# Machine-learning estimates for possibly hypothetical materials (not simulated directly)

La3Mg3Ga (P21/m); ML-r2SCAN meta-GGA; plasma frequency: 1.94 eV
GaLaSr (C2/m, #12); ML-r2SCAN meta-GGA; plasma frequency: 1.72 eV
PuCBr (C2/m); ML-r²SCAN+rVV10; plasma frequency: 0.92 eV
Au2Cr5Mg6Y5 (P-3, #147); ML-r2SCAN meta-GGA; plasma frequency: 2.08 eV
In4Au3MgZr2 (P-4m2, #115); ML-r2SCAN meta-GGA; plasma frequency: 3.37 eV
CaMg4Zn8 (I4/mmm); ML-r2SCAN meta-GGA; plasma frequency: 5.64 eV
PtNi7Fe4Al5Li6 (P4/mmm, #123); ML-r2SCAN meta-GGA; plasma frequency: 4.16 eV
Pt4Ag3 (Cm); ML-r2SCAN meta-GGA; plasma frequency: 4.62 eV